Values estimated by a neural network for materials that may not exist (not simulated directly).

Cd3Ga10FeTe16O2 (No. 35)
functional: ML-HSE06 hybrid DFT
predicted Eg: 1.31 eV

Hf3Pt2CrAlFe2 (P3m1)
functional: ML-HSE06 hybrid DFT
predicted Eg: 0.00 eV

Bi6MgO4(PO4)4 (No. 2)
functional: ML-HSE06 hybrid DFT
predicted Eg: 5.04 eV

Tb4ReBr5 (No. 12)
functional: ML-HSE06 hybrid DFT
remark: 4f levels left out
predicted Eg: 0.00 eV

AgAs2Se6 (No. 71)
functional: ML-HSE06 hybrid DFT
predicted Eg: 0.00 eV

Rb4TeO5 (No. 2)
functional: ML-HSE06 hybrid DFT
predicted Eg: 3.37 eV

AgTiMoO6 (No. 1)
functional: ML-HSE06 hybrid DFT
predicted Eg: 1.56 eV

TaS2Br2 (No. 12)
functional: ML-HSE06 with spin-orbit coupling
predicted Eg: 2.22 eV

NiAu5 (No. 189)
functional: ML-HSE06 hybrid DFT
predicted Eg: 0.00 eV

SAuO2 (No. 166)
functional: ML-HSE06 hybrid DFT
predicted Eg: 0.95 eV

PbCo2Ta2O8 (No. 148)
functional: ML-HSE06 hybrid DFT
predicted Eg: 3.89 eV

Ca2Ni6Si (No. 12)
functional: ML-HSE06 hybrid DFT
predicted Eg: 0.00 eV

Se3SBr3N4ClO16 (R3)
functional: ML-HSE06 hybrid DFT
predicted Eg: 3.27 eV

KNaTcH9 (No. 62)
functional: ML-HSE06 hybrid DFT
predicted Eg: 5.92 eV

TiN2 (No. 140)
functional: ML-HSE06 hybrid DFT
predicted Eg: 0.00 eV

NiZnBe2F8 (C2/m)
functional: ML-HSE06 hybrid DFT
predicted Eg: 6.51 eV